MgCu5Zn2 (space group Immm, no. 71); ML-r2SCAN; intensity reflection coefficient at 550 nm 77.6 %